# Estimates from a network trained on simulations for possibly hypothetical materials (not first-principles results)

Crystal	Space group	System	Method	Remark	Ionization potential (IP) [eV]
orthorhombic ScCu2VO4	Ama2	(010) surface, from the bulk band edges	ML-HSE06	-	5.2
ZnV3O8	P-1	(10-4) surface, from the bulk band edges	ML-HSE06	-	7.7
monoclinic Na2NpO3	C2/m	(001) surface, from the bulk band edges	ML-HSE06	-	2.9
Na4Mo2O6S2·3H2O	C2/c	(110) surface, from the bulk band edges	ML-HSE06	-	7.0
K2Se	Fm-3m	(110) surface, from the bulk band edges	ML-HSE06	-	4.6
hexagonal Ga2Fe4AgRhO10	P63/mmc	(11-20) surface, from the bulk band edges	ML-HSE06	-	5.4
orthorhombic Ra4P2O	Cmce	(100) surface, from the bulk band edges	ML-HSE06	-	2.8
cubic LiHoTe2	Fd-3m	(100) surface, from the bulk band edges	ML-HSE06	4f levels left out	5.2
tetragonal MgZn3Se4	I-42m	(101) surface, from the bulk band edges	ML-r²SCAN+rVV10	-	6.2
monoclinic Sr6Y2Al4O15	C2	(201) surface, from the bulk band edges	ML-r2SCAN	-	5.6
orthorhombic InGaB2P4	Fmm2	(010) surface, from the bulk band edges	ML-HSE06	-	5.4
tetragonal AgMg2InSe4	I-42m	(001) surface, from the bulk band edges	ML-r²SCAN+rVV10	-	6.9